Approximate values from a learned model for known or invented materials (not simulated directly).

Task: estimate the ML-r2SCAN+rVV10 with HSE06 band edges result for the 1L MoSi₂N₄/Sn (100) interface (remark: this method failed a lab check).
Answer: Ec − EF at the interface 0.44 eV

Q: What does ML-r2SCAN+rVV10 give for 37.2La₂O₃–45ZrO₂–17.8Ta₂O₅ glass (mol%) (remark: a learned potential made the glass)?
A: The energy of formation from the elements is -3.61 eV per atom.

Q: What does an ML model of the study of a defect (r2SCAN, against HSE06's band edges) give for interstitial Li in NbON [Pbca] (remark: further charges may be stable)?
A: The defect formation energy at mid-gap under the most favorable growth conditions is 0.64 eV.

Q: What does ML-r2SCAN+rVV10 with HSE06 band edges give for Na(110) on MgGa2O4(001) (spinel structure)?
A: The Ec − EF at the interface is 0.37 eV.

Task: estimate the ML-r2SCAN+rVV10 result for TiAl(101) on Mg2SiO4(100) (olivine structure) (remark: this method failed a lab check).
Answer: work of separation W_sep 1.11 J m⁻²

Task: estimate the ML-r2SCAN, quasi-harmonic to first order result for C13H21NO2 [P-1].
Answer: mean linear thermal expansion coefficient at 300 K from r2SCAN 25.3 10⁻⁶/K

Task: estimate the ML-r2SCAN result for Y₃P₂Te [I4/mmm].
Answer: enthalpy of formation -1.80 eV per atom

Q: What does ML-HSE06+D3 give for cadmium(II) chloride [Cmce]?
A: The estimated band gap is 4.75 eV.